Machine-learning estimates, not calculations

Task: estimate the surrogate r2SCAN+rVV10 result for MgB₂(101̄1) [P6/mmm] covered by ScPt(110) [Pm3̄m].
Answer: W_sep 2.45 J/m^2

Task: estimate the surrogate r2SCAN+rVV10 result for C2/c Pd5B2(100) on Pm-3m Sr3BiN(100) (remark: this method failed a lab check: work of separation).
Answer: W_sep 1.74 J/m^2

Q: What does surrogate r2SCAN+rVV10 give for MgBe₂N₂(0001) [P3̄m1] covered by ZrNi₃(0001) [P6₃/mmc] (remark: this method failed a lab check: work of separation)?
A: The W_sep is 1.47 J/m^2.

Task: estimate the surrogate r2SCAN+rVV10 result for Fd-3m NdMg2(110) on Pm-3m TiTc(110).
Answer: W_sep 2.92 J/m^2